{"formula": "Mg4(ScH4)(ScO3)2F", "sg": "P2, monoclinic", "xc": "ML-r²SCAN+rVV10", "total (electronic + ionic) dielectric constant": 12.7}
{"formula": "V2Pd3O8", "sg": "Pbam", "xc": "ML-DFT (r2SCAN)", "remark": "without LO-TO splitting", "highest phonon wavenumber at q = 0 (without LO–TO splitting) [cm^-1]": 850}